Values estimated by a neural network

| crystal | method | barrier height ΦBn [eV] |
|---|---|---|
| interface between Al3Sc(111) and HfO2(110) (polar orthorhombic hafnia structure) | ML-r2SCAN+rVV10 with HSE06 band edges | 1.97 |